Surrogate-model predictions

monoclinic HfO₂, Al on the Hf site neighboring Fe on the Hf site by ML-predicted DFT-HSE06 -> binding energy (positive if they attract) (Al_Hf(0) + Fe_Hf(+1) → Al_Hf–Fe_Hf(+1)) 0.55 eV
θ-Al₂O₃, K interstitial neighboring the K interstitial by surrogate DFT-HSE06 -> binding energy (positive if they attract) (K_i(-1) + K_i(+1) → K_i–K_i(0)) 1.25 eV
zincite (ZnO), Ag on the Zn site neighboring the Cl interstitial by surrogate DFT-HSE06 -> binding energy (positive if they attract) (Fermi level at mid-gap) 0.91 eV
cubic GaAs, Si on the As site neighboring Zr on the Ga site by ML-estimated DFT-HSE06 -> binding energy (positive if they attract) (between neutral defects) 1.75 eV
hafnon (HfSiO₄), Ga on the Hf site neighboring the C interstitial by ML-predicted DFT-HSE06 -> binding energy (positive if they attract) (Ga_Hf(-1) + C_i(+1) → Ga_Hf–C_i(0)) 1.62 eV
β-Si₃N₄, Y on the Si site neighboring the Na interstitial by surrogate DFT-HSE06 -> binding energy (positive if they attract) (between neutral defects) 5.33 eV
sphalerite ZnSe, B on the Zn site neighboring Li on the Zn site by ML-estimated DFT-HSE06 -> binding energy (positive if they attract) (Fermi level at the conduction band's bottom) 0.51 eV
rhombohedral LaAlO₃ (No. 167), Sr on the La site neighboring the F interstitial by estimated DFT-HSE06 -> binding energy (positive if they attract) (Sr_La(-1) + F_i(+1) → Sr_La–F_i(0)) 0.65 eV
wurtzite GaN (P63mc), Hf on Ga's site next to a vacancy of Ga by ML-predicted DFT-HSE06 -> binding energy (positive if they attract) (Hf_Ga(+1) + v_Ga(-3) → Hf_Ga–v_Ga(-2)) 1.88 eV
4H-SiC (No. 186), F on the C site neighboring Sn on the Si site by ML-DFT-HSE06 -> binding energy (positive if they attract) (F_C(-1) + Sn_Si(0) → F_C–Sn_Si(-1)) 1.31 eV
quartz (SiO₂) (No. 154), Re on the Si site neighboring interstitial O by surrogate DFT-HSE06 -> binding energy (positive if they attract) (Re_Si(+1) + O_i(0) → Re_Si–O_i(+1)) 2.88 eV
BN (No. 216), Be on the B site neighboring the Li interstitial by ML-estimated DFT-HSE06 -> binding energy (positive if they attract) (Fermi level at the conduction band's bottom) 0.88 eV
InGaZnO₄ (No. 10), Fe on the In site neighboring Ge on the Zn site, modeled as an ordered alloy by surrogate DFT-HSE06 -> binding energy (positive if they attract) (Fe_In(-1) + Ge_Zn(+2) → Fe_In–Ge_Zn(+1)) 0.66 eV
diamond cubic Si, substitutional Te neighboring the Na interstitial by ML-DFT-HSE06 -> binding energy (positive if they attract) (between neutral defects) 0.41 eV
diamond-cubic Ge, substitutional N neighboring the Ni interstitial by estimated DFT-HSE06 -> binding energy (positive if they attract) (N_Ge(-1) + Ni_i(0) → N_Ge–Ni_i(-1)) 0.79 eV
HfZrO₄ (No. 7), N on the O site neighboring interstitial O, modeled as an ordered alloy by estimated DFT-HSE06 -> binding energy (positive if they attract) (N_O(+2) + O_i(0) → N_O–O_i(+2)) 2.3 eV